Properties predicted by machine learning for real and hypothetical materials (not simulated directly):

Hf(0001) on YTaO4(010) (M′-fergusonite structure)
functional: ML-r2SCAN+rVV10 with HSE06 band edges
electron barrier: 1.07 eV